# Approximate values from a learned model (not calculations)

We ran ML-r2SCAN on B₁₀CoSn₂ (Pbam, No. 55) and found that its bandwidth of hyperbolic dispersion is 0.000 eV.